These calculated values have been blurred a little, so none is exact.

The approximate DFT-r2SCAN number for the 3D migration energy barrier E_m of Cu diffusing interstitially in cubic In2O3 (Ia-3, bixbyite, charge state +1) is about 0.2 eV.
The approximate DFT-HSE06 functional places the binding energy (> 0 is attractive) for E_F at the VBM for S_O-N_O in quartz (SiO2) (P3_221) (remark: the host may rearrange around N_O–S_O(+3); N_O–S_O(+3) may not be converged; S_O(+2) may not be converged; the host may rearrange around S_O(+2)) at 1.97 eV.
Based on approximate r2SCAN+rVV10 with HSE06 band edges, the conduction-band offset (Gd2Sn2O7 minus InGaAs2) for a pyrochlore Gd2Sn2O7(110)/tetragonal InGaAs2(100) [zincblende (110)] heterostructure (remark: 4f levels left out) is estimated at 1.14 eV.
The metastable (+1/0) defect level above the top of the valence band for H_i-N_C in 3C-SiC (F-43m), according to approximate DFT-r2SCAN, is -0.27 eV.
The value we adopt for the approximate r2SCAN+rVV10 with HSE06 band edges valence-band offset (InSe minus PtSTe) of PtSTe on InSe (remark: this method failed a lab check: barrier for holes) is -1.56 eV.
Going by approximate HSE06 (VASP, unrelaxed), the shift in the Schottky barrier for electrons for the carbon dopant replacing silicon at film site 7, next to 7 Ti and 2 Si atoms, in sample 1 of an amorphous Ti0.62Si0.38 contact to silicon should be about -0.1 eV.
